Estimated by a model fitted to DFT

Q: What does ML-predicted r2SCAN+rVV10 give for orthorhombic TiSi (001) deposited on orthorhombic SrH2 (100) (remark: this method failed a lab check: work of separation)?
A: The work of separation is 1.46 J/m^2.

Task: estimate the ML-predicted r2SCAN+rVV10 result for Pmmm KAuO2(011) on Pnna BiNbO4(010).
Answer: work of separation 0.5 J/m^2

Task: estimate the ML-predicted r2SCAN+rVV10 result for Fddd Sc2S3(001) on R-3m CdCN2(01-12).
Answer: work of separation 1.24 J/m^2

Task: estimate the ML-predicted r2SCAN+rVV10 result for cubic Ni3Ge (110) deposited on hexagonal Pt2B (10-10).
Answer: work of separation 4.08 J/m^2

Q: What does ML-predicted r2SCAN+rVV10 give for Pm-3m LuMg(100) on Pnma Ru4Si3(001)?
A: The work of separation is 3.64 J/m^2.

Task: estimate the ML-predicted r2SCAN+rVV10 result for hexagonal Zr5Si3 (10-11) deposited on tetragonal RbN3 (100) (remark: this method failed a lab check: work of separation).
Answer: work of separation 0.98 J/m^2

Task: estimate the ML-predicted r2SCAN+rVV10 result for R-3m Bi2Se3(0001) on Pnma CuSbS2(001).
Answer: work of separation 0.38 J/m^2

Task: estimate the ML-predicted r2SCAN+rVV10 result for Fm-3m Cu(100) on Fm-3m K2O(110) (remark: this method failed a lab check: work of separation).
Answer: work of separation 0.91 J/m^2

Q: What does ML-predicted r2SCAN+rVV10 give for tetragonal V3B2 (110) deposited on hexagonal Ru (0001)?
A: The work of separation is 5.81 J/m^2.

Q: What does ML-predicted r2SCAN+rVV10 give for delafossite PtCoO2 (0001) deposited on hexagonal Al5C3N (0001) (remark: this method failed a lab check: work of separation)?
A: The work of separation is 3.82 J/m^2.

Q: What does ML-predicted r2SCAN+rVV10 give for P3121 BiPO4(10-10) on Cmcm CaSO4(100)?
A: The work of separation is 0.92 J/m^2.

Q: What does ML-predicted r2SCAN+rVV10 give for P63/mmc Mo2GaC(0001) on P6/mmm SrAg5(0001)?
A: The work of separation is 2.88 J/m^2.